Crystal & Functional & Remark & Energy of formation [eV atom⁻¹] \\
\hline
a-Ge$_{40}$Sb$_{24}$S$_{36}$ & ML-r²SCAN+D3 & a learned potential made the glass & -0.1 \\